Values estimated by a neural network for real and hypothetical materials (not first-principles results).

Interstitial O in Y16MnW7O48 [P1] was studied in ML-HSE06 (remark: further charges may be stable), where its (+/0) donor level above the valence band equals 0.77 eV.
Within ML-r2SCAN, melt-quenched amorphous Si₀.₈₉Al₀.₁₁O₀.₉₉₃N₀.₆₃₅ (remark: a learned potential made the glass) is found to have an E_form of -2.10 eV atom⁻¹.